Predictions of a model fitted to DFT for materials that may not exist.

cubic SrO (strontia) (Fm$\bar{3}$m), H at an interstitial site, at the allowed chemical potentials that minimize its formation energy by ML-r2SCAN with HSE06 band edges (remark: further charges may be stable) -> formation energy with Fermi level in mid gap 1.16 eV
trigonal Bi$_2$CaO$_6$ (P$\bar{3}$1m), H at an interstitial site by an ML model of the study of a defect (r2SCAN, against HSE06's band edges, with one trapped carrier's self-interaction removed) (remark: further charges may be stable) -> defect's formation energy in mid-gap, under the growth that favours it -0.42 eV
orthorhombic BaCsP (Pnma), P self-interstitial, at the allowed chemical potentials that minimize its formation energy by ML-r2SCAN with HSE06 band edges (remark: further charges may be stable) -> formation energy with Fermi level in mid gap 1.10 eV
tetragonal Ag$_5$NaO$_3$ (P4$_2$/mnm), substitutional Sr impurity at the Ag site, at the allowed chemical potentials that minimize its formation energy by ML-r2SCAN+rVV10 with HSE06 band edges (remark: further charges may be stable) -> formation energy with Fermi level in mid gap 1.59 eV
tetragonal SrMoO$_4$ (strontium molybdate(VI)) (I4$_1$/a), substitutional F impurity at the O site, at the allowed chemical potentials that minimize its formation energy by ML-r2SCAN with HSE06 band edges (remark: further charges may be stable) -> formation energy with Fermi level in mid gap 0.30 eV
monoclinic InBiS$_3$ (P2$_1$/m), substitutional Mn impurity at the In site, at the allowed chemical potentials that minimize its formation energy by ML-r2SCAN+rVV10 with HSE06 band edges (remark: further charges may be stable) -> formation energy with Fermi level in mid gap 0.29 eV
PbSe (Pnma), Se vacancy, in the growth that favours it most by ML-r2SCAN+rVV10 with HSE06 band edges (remark: further charges may be stable) -> formation energy with Fermi level in mid gap 0.68 eV
orthorhombic Be$_2$CdSe$_3$ (Fdd2), H at an interstitial site by an ML model of the study of a defect (r2SCAN, against HSE06's band edges) (remark: further charges may be stable) -> defect's formation energy in mid-gap, under the growth that favours it 2.03 eV
monoclinic NbScO$_3$ (C2/m), missing Sc atom, at the allowed chemical potentials that minimize its formation energy by ML-r2SCAN with HSE06 band edges (remark: further charges may be stable) -> formation energy with Fermi level in mid gap 0.89 eV
B4C (Cm), Re on C's site by an ML model of the study of a defect (r2SCAN, against HSE06's band edges) (remark: further charges may be stable) -> defect's formation energy in mid-gap, under the growth that favours it 6.29 eV
tetragonal HgCu$_2$SiTe$_4$ (I$\bar{4}$2m), Hg-on-Si antisite defect, at the allowed chemical potentials that minimize its formation energy by ML-r2SCAN+rVV10 with HSE06 band edges (remark: further charges may be stable) -> formation energy with Fermi level in mid gap 0.93 eV
Li2HgSnTe3S (Cm), Li vacancy, in the growth that favours it most by ML-r2SCAN+rVV10 with HSE06 band edges (remark: further charges may be stable) -> formation energy with Fermi level in mid gap 0.61 eV
orthorhombic BaF$_2$ (barium difluoride) (Pnma), substitutional Cl impurity at the F site, at the allowed chemical potentials that minimize its formation energy by ML-r2SCAN with HSE06 band edges (remark: further charges may be stable) -> formation energy with Fermi level in mid gap 0.94 eV
In3AlP4 (I-42m), P on Al's site, in the growth that favours it most by ML-r2SCAN with HSE06 band edges (remark: further charges may be stable) -> formation energy with Fermi level in mid gap 1.73 eV
hexagonal CdMg$_2$As$_2$ (P6$_3$mc), missing Cd atom, at the allowed chemical potentials that minimize its formation energy by ML-r2SCAN+rVV10 with HSE06 band edges (remark: further charges may be stable) -> formation energy with Fermi level in mid gap 0.94 eV
monoclinic Sn$_2$Mg$_2$As$_3$P (C2), substitutional Cu impurity at the Mg site, at the allowed chemical potentials that minimize its formation energy by ML-r2SCAN+rVV10 with HSE06 band edges (remark: further charges may be stable) -> formation energy with Fermi level in mid gap 0.85 eV
Cu2Al2TeS3 (C2), interstitial H by an ML model of the study of a defect (r2SCAN, against HSE06's band edges) (remark: further charges may be stable) -> defect's formation energy in mid-gap, under the growth that favours it 1.65 eV
cubic PdYSb (F$\bar{4}$3m), substitutional vanadium impurity at the Sb site, at the allowed chemical potentials that minimize its formation energy by ML-r2SCAN with HSE06 band edges (remark: further charges may be stable) -> formation energy with Fermi level in mid gap 1.74 eV
orthorhombic Zn$_3$Si$_5$Hg$_2$Sb$_5$P$_5$ (Pmn2$_1$), missing P atom, at the allowed chemical potentials that minimize its formation energy by ML-r2SCAN with HSE06 band edges (remark: further charges may be stable) -> formation energy with Fermi level in mid gap 1.58 eV
rhombohedral SrBaO$_2$ (R$\bar{3}$m), Br at an interstitial site by an ML model of the study of a defect (r2SCAN, against HSE06's band edges) (remark: further charges may be stable) -> defect's formation energy in mid-gap, under the growth that favours it 4.65 eV
rhombohedral Pa$_3$AsN$_4$ (R$\bar{3}$m), substitutional Si impurity at the N site, at the allowed chemical potentials that minimize its formation energy by ML-r2SCAN with HSE06 band edges (remark: further charges may be stable) -> formation energy with Fermi level in mid gap 4.20 eV
tetragonal SrWO$_4$ (strontium tungsten oxide) (I4$_1$/a), substitutional Cl impurity at the O site, at the allowed chemical potentials that minimize its formation energy by ML-r2SCAN with HSE06 band edges (remark: further charges may be stable) -> formation energy with Fermi level in mid gap 1.41 eV
monoclinic Sc$_3$LaS$_6$ (P2$_1$/m), Sc-on-La antisite defect, at the allowed chemical potentials that minimize its formation energy by ML-r2SCAN with HSE06 band edges (remark: further charges may be stable) -> formation energy with Fermi level in mid gap 0.65 eV
BaMoO3(SeO3) (P21/c), K on Ba's site, in the growth that favours it most by ML-r2SCAN with HSE06 band edges (remark: further charges may be stable) -> formation energy with Fermi level in mid gap 0.47 eV
monoclinic SrSnTe$_2$ (Pm), substitutional Li impurity at the Sr site by an ML model of the study of a defect (r2SCAN+rVV10, against HSE06's band edges) (remark: further charges may be stable) -> defect's formation energy in mid-gap, under the growth that favours it -0.05 eV
monoclinic NbSrNa$_5$P$_4$ (Cc), substitutional Ru impurity at the Nb site, at the allowed chemical potentials that minimize its formation energy by ML-r2SCAN with HSE06 band edges (remark: further charges may be stable) -> formation energy with Fermi level in mid gap 1.36 eV
orthorhombic AgTmSe$_2$ (P2$_1$2$_1$2$_1$), substitutional Zr impurity at the Tm site, at the allowed chemical potentials that minimize its formation energy by ML-r2SCAN with HSE06 band edges (remark: further charges may be stable) -> formation energy with Fermi level in mid gap 0.89 eV
CsTb2CuSe4 (Cmcm, no. 63), As at the Se position (As_{Se}) by an ML model of the study of a defect (r2SCAN+rVV10, against HSE06's band edges, with one trapped carrier's self-interaction removed) (remark: further charges may be stable) -> defect's formation energy in mid-gap, under the growth that favours it 1.09 eV
monoclinic SnCdAg$_2$Se$_2$S$_2$ (C2), Fe at an interstitial site by an ML model of the study of a defect (r2SCAN+rVV10, against HSE06's band edges) (remark: further charges may be stable) -> defect's formation energy in mid-gap, under the growth that favours it 1.84 eV
monoclinic Gd$_4$GeO$_8$ (C2/m), Gd self-interstitial by an ML model of the study of a defect (r2SCAN, against HSE06's band edges) (remark: further charges may be stable) -> defect's formation energy in mid-gap, under the growth that favours it 3.75 eV
trigonal Cd$_3$Te$_2$S (P3m1), substitutional Er impurity at the Cd site by an ML model of the study of a defect (r2SCAN+rVV10, against HSE06's band edges) (remark: further charges may be stable) -> defect's formation energy in mid-gap, under the growth that favours it 0.93 eV
MgAs (P-62m), As vacancy, in the growth that favours it most by ML-r2SCAN+rVV10 with HSE06 band edges (remark: further charges may be stable) -> formation energy with Fermi level in mid gap 1.08 eV